Q: What does ML-r2SCAN give for Ga4Co3 [C2/m]?
A: The ε″ (interband, 3 eV) is 12.0.

Q: What does ML-r2SCAN give for Al2Rh3Th [P4/mmm]?
A: The ε″ (interband, 3 eV) is 12.4.

Task: estimate the ML-r2SCAN+rVV10 result for La4AlSe2 [Cmcm].
Answer: ε″ (interband, 3 eV) 6.51

Task: estimate the ML-r2SCAN result for AgAu3Hf2 [P4mm].
Answer: ε″ (interband, 3 eV) 14.8